Estimated by a model fitted to DFT

formula & functional & remark & W_sep [J m⁻²] \\
\hline
antifluorite Li₂O(111) with a cubic CdSe(100) overlayer & surrogate r2SCAN+rVV10 & - & 0.46 \\
tetragonal CuAu(110) with a cubic HfRu(111) overlayer & surrogate r2SCAN+rVV10 & - & 3.61 \\
orthorhombic RuSb₂(101) with a fcc Cu(111) overlayer & surrogate r2SCAN+rVV10 & this method failed a lab check: work of separation & 2.28 \\
orthorhombic PbCl₂(001) with a hexagonal BN(0001) overlayer & surrogate r2SCAN+rVV10 & - & 0.24 \\